{"compound": "Zr4F6CdO6", "space_group": "P-1, no. 2", "method": "ML-r²SCAN+rVV10", "predicted Eg (direct) [eV]": 4.49}
{"compound": "Mg5Rh6In", "space_group": "Cmmm, no. 65", "method": "ML-DFT-r2SCAN", "unscreened Drude plasma energy [eV]": 6.21}
{"compound": "Ba3MgIr8", "space_group": "R3m, no. 160", "method": "ML-DFT-r2SCAN", "ε2 at 1 eV excluding the intraband (Drude) term": 46.6}
{"compound": "ScGa4Sb5", "space_group": "R3m, no. 160", "system": "at 300 K", "method": "ML-r²SCAN+rVV10", "median MFP of heat-carrying phonons [nm]": 157}